## Mg6AlBiSe8 in P4_2/mnm
ML-r²SCAN+rVV10 results
real part of the dielectric function at 633 nm: 4

## amorphous Ba0.86Si0.14O1.14
ML-r²SCAN with HSE06's shift results
remark: a learned potential made the glass; this method failed a lab check
refractive index (633 nm): 1.93

## RbHoS2 (11-20) (R-3m)/BaZrO3 (100) (Pm-3m)
ML-r²SCAN+rVV10 results
interfacial dipole energy: 0.4 eV

## Ba3Pt4Sn2 in C2/m
ML-r2SCAN meta-GGA results
absorption cross section per unit volume of a small sphere in water from 700 to 1350 nm: 6.8 μm²/μm³